Predictions of a model fitted to DFT

At the ML-BEEF-vdW, on RPBE's structures level, the (001) surface of monoclinic Pt₈PSb₇ [Cm] shows a BEEF-vdW nitrogen adsorption energy E_ads of 1.08 eV.

At the ML-r2SCAN+rVV10 level, the interface between Mo (110) and rutile-structured SnO₂ (101) (remark: this method failed a lab check) shows a work of interfacial separation per unit area of 3.64 J/m^2.

According to ML-r2SCAN with HSE06's shift, amorphous Ba61Y39 oxide (remark: a learned potential made the glass; this method failed a lab check) has an estimated optical band gap Eg from the Tauc plot of 4.07 eV.

According to ML-r2SCAN, amorphous Hf₃₇As₂₄S₃₉ (remark: a learned potential made the glass) has a static relative permittivity εr of 19.2.

At the ML-r2SCAN+rVV10 level, amorphous Mg₅Te₈₃Sb₁₂ (remark: a learned potential made the glass) shows a formation energy E_f of 0.02 eV per atom.

According to ML-r2SCAN+rVV10, tetragonal Bi₂ScCs₃S₆ [P4₂/m] has an effective hole mass of 1.10 m0.

At the ML-r2SCAN level, Cs4LiGaMoRhO9 [C2] shows an estimated energy band gap of 0.86 eV.

At the ML-r2SCAN+rVV10 level, triclinic Be₇H₁₀O₅ [P1] shows an effective hole mass of 3.4 m0.